Surrogate-model predictions

| formula | space group | system | method | result |
|---|---|---|---|---|
| SiC | P63mc | vacancy-assisted Zr on C sites (with V_C) with charge -1, 4H | ML-estimated r2SCAN | migration energy 4.53 eV |
| rock-salt MgO | - | Sn(Mg) diffusing via V(Mg) in charge state -2 | surrogate r2SCAN | long-range migration barrier 2.46 eV |